Machine-learning estimates for real and hypothetical materials

R-3m PtCoO2(0001) on Fm-3m Fe3Al(110) by ML-r²SCAN+rVV10 (remark: this method failed a lab check) → work of separation 6.4 J/m²
junction between In0.8125Ga0.1875As0.6875Sb0.3125 and Al0.3125In0.6875As, (001) orientation, at the in-plane lattice constant of In0.875Al0.125As by ML-HSE06 + spin-orbit coupling (remark: this method failed a lab check) → electron barrier from the first layer into the second 0.3 eV
I-42d CdSiAs2(110) on Immm Na2PtO2(001) by ML-r²SCAN+rVV10 with HSE06 band edges → valence offset (film less substrate) -0.3 eV
CoIr2Te4 (110) surface (space group Fd-3m, cubic) by ML-r²SCAN → ionization potential 4.9 eV
Nb4CoN3 (21-30) surface (space group P-6m2, hexagonal) by ML-r²SCAN → surface energy 2.5 J/m²
Ba6AgP2 (space group P-31m, trigonal) by ML-PBEsol → resistivity at 300 K 98 μΩ cm
CuI bilayer by ML-r²SCAN+rVV10 (remark: this method failed a lab check) → work of separation 0.26 J/m²
ZnCdS2 (space group I-42d, tetragonal) by ML-HSE06 with spin-orbit coupling where it matters, averaged at 300 K, over all directions → mean hole mass in HSE06 0.9 mₑ
face-centered cubic elemental magnesium, Pt as a dilute alloying solute by ML-r²SCAN → heat of solution from its element -1.9 eV
tetragonal Mo2N(001)/fcc Cu(111) by ML-r²SCAN+rVV10 (remark: this method failed a lab check) → work of separation 2.9 J/m²
Pd3CuIn4 (space group P4/mmm, tetragonal) by ML-r²SCAN → plasma frequency 7.1 eV
UTi2In20Tc3W3 (space group P4/nmm) by ML-r²SCAN → energy of formation 0.0 eV per atom